* LuGaO3 (C2/m), Mg on Lu's site: ML-r2SCAN with HSE06 band edges (remark: further charges may be stable) (0/−) defect level above the top of the valence band 1.2 eV
* Sc3TiCu4 (P4/mmm): ML-DFT (r2SCAN) plasma frequency 4.1 eV
* SrGeWO6 (P1, no. 1): ML-DFT (r2SCAN) estimated band gap Eg 3.3 eV
* glassy SiO2-TiO2-B2O3 (molar ratio 66.7:24:9.3): ML-r2SCAN+rVV10 (remark: a learned potential made the glass) mass density ρm 2.4 g/cm³